ML estimates for possibly hypothetical materials (not simulated directly).

antifluorite Ir2P(111) contact to hexagonal WSe2(0001) by ML-r2SCAN+rVV10 with HSE06 band edges (remark: this method failed a lab check) -> Schottky barrier height for electrons 0.70 eV
P4/mmm TiAlN2(001) [rock salt (100)] on R-3m LaCuO2(01-12) by ML-r2SCAN+rVV10 with HSE06 band edges (remark: this method failed a lab check) -> Schottky barrier height for electrons 0.64 eV
hexagonal Re(0001) contact to tetragonal CdGeAs2(100) by ML-r2SCAN+rVV10 with HSE06 band edges (remark: this method failed a lab check) -> Schottky barrier height for electrons 0.17 eV
cubic AcH2(110) contact to TiO2(101) [P42/mnm] by ML-r2SCAN+rVV10 with HSE06 band edges (remark: this method failed a lab check) -> Schottky barrier height for electrons 0.38 eV
CsCl-type ErMg(100) contact to cubic MgAl2O4(110) by ML-r2SCAN+rVV10 with HSE06 band edges (remark: this method failed a lab check; 4f levels left out) -> Schottky barrier height for electrons 2.34 eV
P63/mmc V2AlC(0001) on Ama2 Sr2GeSe4(010) by ML-r2SCAN+rVV10 with HSE06 band edges (remark: this method failed a lab check) -> Schottky barrier height for electrons 0.43 eV
Cu3Au-type NbIr3(111) contact to orthorhombic Sr2PdO3(001) by ML-r2SCAN+rVV10 with HSE06 band edges (remark: this method failed a lab check) -> Schottky barrier height for electrons 0.62 eV
Pm-3m Ti3AlN(110) on Pca21 HfO2(110) by ML-r2SCAN+rVV10 with HSE06 band edges (remark: this method failed a lab check) -> Schottky barrier height for electrons 1.51 eV
Fe2P-type Pd2Si(11-21) contact to Nowotny–Juza LiZnP(110) by ML-r2SCAN+rVV10 with HSE06 band edges (remark: this method failed a lab check) -> Schottky barrier height for electrons 1.01 eV
cubic Ba3SnO(110) contact to cubic GaN(110) by ML-r2SCAN+rVV10 with HSE06 band edges (remark: this method failed a lab check) -> Schottky barrier height for electrons 0.53 eV
rutile-type IrO2(100) contact to cubic Li2Te(111) by ML-r2SCAN+rVV10 with HSE06 band edges (remark: this method failed a lab check) -> Schottky barrier height for electrons 2.18 eV
cubic ScSe(100) contact to rhombohedral AgScO2(11-20), lattice match 4 by ML-r2SCAN+rVV10 with HSE06 band edges (remark: this method failed a lab check) -> Schottky barrier height for electrons 0.65 eV
tetragonal WSi2(101) contact to cubic Hg3S2Cl2(100) by ML-r2SCAN+rVV10 with HSE06 band edges (remark: this method failed a lab check) -> Schottky barrier height for electrons 0.63 eV
cubic Co2MnGa(100) contact to orthorhombic SrH2(001) by ML-r2SCAN+rVV10 with HSE06 band edges (remark: this method failed a lab check) -> Schottky barrier height for electrons 0.98 eV
cubic RhSi(100) contact to trigonal BaSb2O6(11-20) by ML-r2SCAN+rVV10 with HSE06 band edges (remark: this method failed a lab check) -> Schottky barrier height for electrons 1.16 eV
hexagonal TaS2(0001) contact to orthorhombic Bi2GeO5(100) by ML-r2SCAN+rVV10 with HSE06 band edges (remark: this method failed a lab check) -> Schottky barrier height for electrons 1.39 eV
orthorhombic SrSn(001) contact to t-ZrO2(100) by ML-r2SCAN+rVV10 with HSE06 band edges (remark: this method failed a lab check) -> Schottky barrier height for electrons 1.33 eV
ε-Ni3N(0001) contact to post-perovskite CaPtO3(010) by ML-r2SCAN+rVV10 with HSE06 band edges (remark: this method failed a lab check) -> Schottky barrier height for electrons 1.21 eV
cubic LuPd(111) contact to cubic NaBr(100) by ML-r2SCAN+rVV10 with HSE06 band edges (remark: this method failed a lab check) -> Schottky barrier height for electrons 1.04 eV
W5Si3-type V5Si3(100) contact to trigonal CdAs2O6(10-11) by ML-r2SCAN+rVV10 with HSE06 band edges (remark: this method failed a lab check) -> Schottky barrier height for electrons 0.21 eV
cubic AuZn(111) contact to cubic Mg3P2(100) by ML-r2SCAN+rVV10 with HSE06 band edges (remark: this method failed a lab check) -> Schottky barrier height for electrons 0.78 eV
cubic NbC(100) contact to cubic SrTiO3(100) by ML-r2SCAN+rVV10 with HSE06 band edges (remark: this method failed a lab check) -> Schottky barrier height for electrons 0.26 eV
Cmcm CaAg(010) on I41/a SrWO4(101), fit 3 by ML-r2SCAN+rVV10 with HSE06 band edges (remark: this method failed a lab check) -> Schottky barrier height for electrons 0.51 eV
tetragonal MnPd(001) contact to orthorhombic Sb2S3(100) by ML-r2SCAN+rVV10 with HSE06 band edges (remark: this method failed a lab check) -> Schottky barrier height for electrons 0.66 eV